Machine-learning estimates, not calculations

Compound  Theory  Remark  Ideal work of separation [J m⁻²]
P63/mmc Zr(10-10) on P42/mnm RuIn3(001)  ML-r2SCAN+rVV10  this method failed a lab check: work of separation  2.95
Cmce Ba5Sb4(100) on Fm-3m RbCl(100)  ML-r2SCAN+rVV10  -  0.3
SrPd$_2$(111) grown on CaF$_2$(110)  ML-r2SCAN+rVV10  this method failed a lab check: work of separation  0.7
ZrW$_2$(110) grown on Rb$_2$Te(110)  ML-r2SCAN+rVV10  this method failed a lab check: work of separation  1.01
TiO$_2$(100) (rutile structure)–Pd(111) interface  ML-r2SCAN+rVV10  this method failed a lab check: a work of adhesion's change between two substrates  0.87
Al3Sc(111) on ZnF2(100) (rutile structure)  ML-r2SCAN+rVV10  this method has passed no lab check, and failed one on pairs that react  1.17
NiAl(110) on TiSi2(001) (C54 structure)  ML-r2SCAN+rVV10  this method has passed no lab check, and failed one on pairs that react  3.17
Fm-3m Cu(111) on P63/mmc Ti2GaN(0001)  ML-r2SCAN+rVV10  -  4.29
CsBr(110) grown on InTaO$_4$(110)  ML-r2SCAN+rVV10  -  0.47
YbHg(110) grown on CaAg(010)  ML-r2SCAN+rVV10  -  1.32
V(110) grown on Pd(100)  ML-r2SCAN+rVV10  -  5.34
P-6m2 MoP(10-10) on R-3m BaSiF6(11-20)  ML-r2SCAN+rVV10  this method failed a lab check: work of separation  0.26
P63/mmc YCuO2(11-22) on P-42m AgIn5Se8(001)  ML-r2SCAN+rVV10  -  0.63
FePt(001) grown on NbGa$_3$(112)  ML-r2SCAN+rVV10  -  4.01
LaOCl(001) (matlockite structure)–Ca(001) interface  ML-r2SCAN+rVV10  this method failed a lab check: a work of adhesion's change between two substrates  0.45
Ca$_2$Si(001) grown on Nb$_2$O$_5$(100)  ML-r2SCAN+rVV10  -  1.3
FeSn(10$\bar{1}$0) grown on LaPd$_3$(111)  ML-r2SCAN+rVV10  -  2.18
LaRh(001) grown on TaAs$_2$(20$\bar{1}$)  ML-r2SCAN+rVV10  -  2.37
PrH$_2$(110) grown on InSb(110)  ML-r2SCAN+rVV10  this method failed a lab check: work of separation  1.12
P4/mmm NbIr(110) on Cmcm ZrSi2(021)  ML-r2SCAN+rVV10  -  4.23
YGe(010) grown on Ta$_2$C(10$\bar{1}$0)  ML-r2SCAN+rVV10  -  3.7
TaNi$_2$(112) grown on ScAl$_3$(100)  ML-r2SCAN+rVV10  -  4.3
Pb(001) on MoSi2(001) (molybdenum disilicide structure)  ML-r2SCAN+rVV10  this method has passed no lab check, and failed one on pairs that react  1.42
Im-3m Nb(100) on Fm-3m Th(111)  ML-r2SCAN+rVV10  -  3.21